{"compound": "ZrC(100)/1L MoSSe (Se side down) junction", "method": "ML-r²SCAN+rVV10 with HSE06 band edges", "remark": "this method failed a lab check", "barrier height ΦBn [eV]": 0.47}
{"compound": "Bi(01-12)/1L SnSe2 junction", "method": "ML-r²SCAN+rVV10 with HSE06 band edges", "remark": "this method failed a lab check", "barrier height ΦBn [eV]": 0.12}
{"compound": "Mo(110)/1L h-BN junction", "method": "ML-r²SCAN+rVV10 with HSE06 band edges", "remark": "this method failed a lab check", "barrier height ΦBn [eV]": 2.07}
{"compound": "ZrSiTe/1L ZrSe2 junction", "method": "ML-r²SCAN+rVV10 with HSE06 band edges", "remark": "this method failed a lab check", "barrier height ΦBn [eV]": 0.28}